Machine-learning estimates, not calculations

Within ML-estimated HSE06, the complex formed by W at the Hf position and a Na interstitial defect in baddeleyite-type HfO2 is found to have an association energy ((W_Hf–Na_i)^{3+} formed from W_Hf^{2+} + Na_i^{+}, positive means attraction) of -0.21 eV.